Estimates for ideal, clean interfaces

Formula & Theory & Remark & Result \\
\hline
β-Co(111)/GaP(111)B interface & ML-predicted r²SCAN+rVV10 & this method failed a lab check: work of separation & separation work 2.91 J m-2 \\
NaLuS₂(101̄4)/NdScO₃(101) interface & ML-predicted r²SCAN+rVV10 & - & separation work 1.39 J m-2 \\
ZnGeN₂(010)/SrTa₂O₆(100) interface & ML-predicted r²SCAN+rVV10 & - & separation work 0.99 J m-2 \\
Pm-3m TbZn(100) on Pnma ZrGe(110) & ML-predicted r²SCAN+rVV10 & - & separation work 2.63 J m-2 \\
Cu3Au(111) on B-ended YB2(0001) (aluminium diboride structure) & ML-predicted r²SCAN+rVV10 & this method has passed no lab check, and failed one on pairs that react & ideal work of separation (W_sep) 3.93 J m-2 \\
Pm-3m YbPd(111) on P6222 TaGe2(10-11) & ML-predicted r²SCAN+rVV10 & - & separation work 3.09 J m-2 \\
Pbcn Rh2O3(010) on P63/mmc LiO(10-10) & ML-predicted r²SCAN+rVV10 & - & separation work 0.65 J m-2 \\
La₃TaO₇(110)/Ag₂BaSnS₄(010) interface & ML-predicted r²SCAN+rVV10 & - & separation work 0.99 J m-2 \\
SiSe₂(010)/Li₃N(101̄0) interface & ML-predicted r²SCAN+rVV10 & - & separation work 0.3 J m-2 \\
InTe(111)/Si(111) interface & ML-predicted r²SCAN+rVV10 & this method failed a lab check: work of separation & separation work 1.66 J m-2 \\
Pd(100)/CrB(021) interface & ML-predicted r²SCAN+rVV10 & - & separation work 5.85 J m-2 \\
Pd(111)/CuInSe₂(101) interface & ML-predicted r²SCAN+rVV10 & this method failed a lab check: work of separation & separation work 1.84 J m-2 \\
P63/mmc Ti2AlN(0001) on Immm K2PtS2(011) & ML-predicted r²SCAN+rVV10 & this method failed a lab check: work of separation & separation work 1.77 J m-2 \\
Ni(001)–MoN-ended MoN(112̄0) (δ-MoN type) interface & ML-predicted r²SCAN+rVV10 & this method has passed no lab check, and failed one on pairs that react & ideal work of separation (W_sep) 3.78 J m-2 \\
Nb(111)/GaP(111)A interface & ML-predicted r²SCAN+rVV10 & this method failed a lab check: work of separation & separation work 3.69 J m-2 \\
K(100)/SrGeO₃(111̄) interface & ML-predicted r²SCAN+rVV10 & this method failed a lab check: work of separation & separation work 0.51 J m-2 \\